# Learned estimates of DFT results for materials that may not exist (not first-principles results)

compound, symmetry, method, bulk modulus [GPa]
MoCr22C6, P4/mmm, ML-r2SCAN, 144